Estimates, from a fitted model

Columns: ML-estimated enthalpy of formation [eV/atom]; ML-estimated bulk modulus B [gigapascals]; ML-estimated modulus of rigidity [gigapascals]; ML-estimated atomic volume [Å³/atom]; ML-estimated linear thermal expansion coefficient [10⁻⁶/K]
La0.7Ce0.3Tl, -0.51 50.0 20.1 30.3 13.5
Mg2PbSe4 (Pnma), -0.9 40.9 20.4 25.2 14.6
PrRb3Br6, -2.1 13.2 6.2 40.1 34.4
AlLu (Fm-3m, no. 225), -0.45 75 38.4 22.2 14.2
LaNaRb2Br6, -2.1 14.8 7.4 36.9 33.0
ReCs5O6, -1.8 31.9 11.1 23.3 27.0
MoLi3F6, -3.0 56 26.6 10.81 24.8
SrAl1.59Cu0.41 (P6_3/mmc, no. 194), -0.30 49.3 30.7 24.5 17.2
LuO, -3.1 168 94 13.05 11.4
GeCl2, -0.9 19.2 9.1 26.0 28.2
BiCaO3, -2.0 111 52 14.32 12.3
AlBr3O9, -0.51 26.4 19.1 14.52 34.6
ErO3Rh, -2.5 202 85 11.19 8.1
V4Gd6O19, -3.3 116 48.8 13.42 6.0
Fe4CdO7, -1.6 183 59 11.22 8.6
C3Ru4, 0.10 304 129 10.48 7.5
Ge3Rh, -0.25 125 57 16.79 12.1
GaNa, -0.17 31.5 15.5 21.8 35.4
Ti2NiCr, -0.22 156 71 13.74 9.2
Cu1.72Bi0.28O, -0.60 82 15.2 14.22 7.1
AgS2, -0.09 59 16.8 19.64 15.9
Re7Fe3, 0.00 328 150 13.63 7.4
WTl2Br6, -0.80 17.5 8.0 30.4 26.7
LuMg2, -0.09 48.3 26.7 25.0 16.4